Rough figures, taken from calculations and perturbed at random.

Applied to Zr migration by the vacancy mechanism in Ti (P63/mmc, hcp, on Ti's site, paired with a vacancy of Ti), approximate r2SCAN gives the vacancy formation energy as 2.2 eV.
Here the conduction band offset (Cu₂ZnSiTe₄ relative to Cs₂PtCl₆) for I-42m Cu2ZnSiTe4(110) on Fm-3m Cs2PtCl6(110) is given by approximate r2SCAN+rVV10 with HSE06 band edges as 0.3 eV.
For substitutional Bi on Ge or Si sites at the Ge/Si(111) interface (1.95·10¹⁴ at./cm²), approximate HSE06 gives the segregation energy relative to bulk silicon as -0.02 eV.
If you need the segregation energy relative to bulk silicon for the Si/Si₀.₇₅Ge₀.₂₅(001) heterostructure with C replacing an interfacial Ge or Si atom (1.66·10¹⁴ at./cm²) (remark: the alloy is an ordered stand-in), approximate HSE06 gives 0.0 eV.
At the approximate HSE06 level, the segregation energy from bulk Si₀.₇₅Ge₀.₂₅ for Sn replacing Ge or Si at the interface between Si₀.₇₅Ge₀.₂₅ and the Si(110) substrate (1.19·10¹⁴ at./cm²) (remark: the alloy is an ordered stand-in) is 0.06 eV.
As for diffusion of the Cu_{Zn}-V_{Zn} complex in OZn (P6₃mc, wurtzite, charge state -2, unpaired electrons: 1), the 2D migration barrier in the (0 0 1) plane with approximate HSE06 comes out at 1.50 eV.
Turning to B replacing Al, Ga or In at the interface of In₀.₅Al₀.₅P grown on (001) In₀.₅Ga₀.₅P (1.55·10¹⁴ at./cm²), the approximate r2SCAN E_rel (Ga site, In₀.₅Ga₀.₅P interior, main interface site = 0) amounts to about 0.00 eV.
The approximate r2SCAN (VASP, relaxed) result for the shift in the Schottky barrier for electrons of Al for Si in plane 3 (site 1, with 4 Si as neighbours) at a contact of amorphous Ti0.50Si0.50 on Si, sample 4 is 0.5 eV.
